# Learned estimates of DFT results for known or invented materials

La₄AlZn₂Pd₄Se₁₀ (P4̄2m) by ML-r2SCAN+rVV10 → ε2 at 633 nm 5.1
Cu2Ta2O7 (C2/c), at 300 K by ML-r²SCAN → thermal diffusivity of the lattice 1.65 mm²/s
CdSc₂Se₄ (R3̄m) by ML-HSE06 → predicted direct band gap 2.07 eV
Sr₄MnO₅ (I4/m) by ML-r2SCAN shifted to the HSE06 gap + spin-orbit coupling → direct absorption edge (α = 1 μm⁻¹) 3.95 eV
Ni₂PdPt₉ (P4/mmm) by ML-r²SCAN → E_coh with spin-orbit coupling 5.03 eV atom⁻¹
Mo3Fe2CuN (Fd-3m) by ML-r²SCAN → saturation magnetization 0.755 T
Ni₃Cd₂Ge (P3̄m1) by ML-r²SCAN → daylight transmittance of a 10 nm film 37.8 %
AuCuZn4 (Cmcm) by ML-r²SCAN → optical dielectric constant (real part, 633 nm) -18.7
Y₃Si₄PdRu₅ (I4/mmm) by ML-r²SCAN → Fermi-level density of states 0.455 per eV per atom
Y₃FeO₆ (R3̄) by ML-r²SCAN → predicted band gap volume deformation potential 0.03 eV
TaNbRuAg (Pmmm) by ML-r²SCAN → Poisson ratio 0.345
Y₂AsS (R3̄m) by ML-r2SCAN+rVV10 → ε2 at 3 eV excluding the intraband (Drude) term 5.54
SrNi2Sb4 (I4/mmm), (101) surface by ML-r²SCAN → direction-averaged surface stress (tensile positive) 0.67 N/m
Nb₂O₅ (niobium pentoxide) (Pmmn) by ML-r²SCAN → band center of the strongest IR absorption 556 1/cm
BaZnGa (C2/m) by ML-r²SCAN → plasma frequency along the direction where it is highest 3.87 eV
Ba3LiCu3Bi2Cl16 (P63mc) by ML-r2SCAN shifted to the HSE06 gap + spin-orbit coupling → predicted energy difference ΔE (absorption onset minus band gap) 0.062 eV